Estimates, from a fitted model

For each compound: ML-estimated elastic stiffness constant C11 [GPa]; ML-estimated thermal conductivity [W/(m K)]; ML-estimated Debye temperature Θ_D [kelvin]
Ag0.91Au0.09 138 296 221
K0.99Cs0.01Cl (Fm-3m, no. 225) 40.3 5.4 227
RhAs0.76P0.19 278 10.1 328
Ba0.85Sr0.15 14.7 9.3 112
MgLa2O4 (Fd-3m, no. 227) 214 3.30 453
V0.99Na0.01CO3 277 7.8 580
HfNi0.94Ca0.06Sn (F-43m, no. 216) 230 5.5 337
YCo2B2C 307 25.3 533